Learned estimates of DFT results for materials that may not exist:

ML-r2SCAN+rVV10 run on Li(110) on Ga2O3(100) (β-gallia structure) (remark: this method failed a lab check) finished: work of interfacial separation per unit area = 1.4 J m-2